Properties predicted by machine learning for materials that may not exist:

Compound  Method  Remark  Electron barrier from the first layer into the second [eV]
In0.375Ga0.625As0.4375Sb0.5625/In0.6875Al0.3125As0.375Sb0.625 on In0.4375Al0.5625Sb(001)  ML-HSE06 with spin–orbit coupling  this method failed a lab check  0.4
Ge0.25Si0.75/Ge0.375Si0.625 heterojunction, strained to MgSe0.875Te0.125 (001)  ML-HSE06 with spin–orbit coupling  this method failed a lab check  0.1
GaSb0.375As0.625/Ga0.5625Al0.4375As heterojunction, strained to In0.125Ga0.875Sb (001)  ML-HSE06 with spin–orbit coupling  this method failed a lab check  0.3
InSb0.25As0.75/Al0.625Ga0.375As0.0625Sb0.9375 heterojunction, strained to In0.125Ga0.875Sb (001)  ML-HSE06 with spin–orbit coupling  this method failed a lab check  1.3
InP0.125As0.875/GaSb0.8125As0.1875 heterojunction, strained to InAs (001)  ML-HSE06 with spin–orbit coupling  this method failed a lab check  0.6
In0.0625Al0.8125Ga0.125As0.9375Sb0.0625/In0.5625Al0.4375As on GaAs(001)  ML-HSE06 with spin–orbit coupling  this method failed a lab check  -0.2
GaP0.1875As0.8125/Ga0.8125Al0.1875P heterojunction, strained to Al0.5Ga0.5P (001)  ML-HSE06 with spin–orbit coupling  this method failed a lab check  -0.1
Al0.75Ga0.25As/GaAs on GaAs0.875Sb0.125(001)  ML-HSE06 with spin–orbit coupling  this method failed a lab check  -0.3
Al0.4375In0.5625As/InSb heterojunction, strained to InP (001)  ML-HSE06 with spin–orbit coupling  this method failed a lab check  0.0
Ge0.4375Si0.5625/Ge0.15625Si0.84375 heterojunction, strained to InP (001)  ML-HSE06 with spin–orbit coupling  this method failed a lab check  -0.2
AlAs/AlAs heterojunction, strained to ZnSe (001)  ML-HSE06 with spin–orbit coupling  this method failed a lab check  0.0
GaP0.1875As0.8125/InP heterojunction, strained to In0.375Al0.625As (001)  ML-HSE06 with spin–orbit coupling  this method failed a lab check  -0.1
InP0.8125As0.1875/Al0.5625Ga0.4375As0.4375Sb0.5625 heterojunction, strained to Zn0.3125Mg0.6875Te (110)  ML-HSE06 with spin–orbit coupling  this method failed a lab check  0.7
In0.3125Ga0.6875As0.75P0.25/In0.25Al0.25Ga0.5As heterojunction, strained to GaAs (001)  ML-HSE06 with spin–orbit coupling  this method failed a lab check  0.2
Al0.125In0.875As/Hg0.1875Mg0.8125Se0.875Te0.125 heterojunction, strained to InP (001)  ML-HSE06 with spin–orbit coupling  this method failed a lab check  0.5
Ga0.1875Al0.8125Sb/ZnTe heterojunction, strained to CdTe (001)  ML-HSE06 with spin–orbit coupling  this method failed a lab check  0.1